Machine-learning estimates (not first-principles results).

the interface between Cr(110) and SrHfO3(001) (orthorhombic perovskite type) was studied in ML-r2SCAN+rVV10 with HSE06 band edges, where its n-SBH equals 1.3 eV.
Within ML-DFT-r2SCAN, Ba5Re3O15F (P63cm) is found to have a me* of 19 mₑ.
amorphous As78Al22 oxynitride with 26% N was studied in an ML model of a learned potential, where its density ρ equals 3.8 g/cm^3.
The (010) surface of LiSnAsTe (I212121) was studied in ML-r2SCAN+rVV10, where its γ_surf equals 0.5 J/m^2.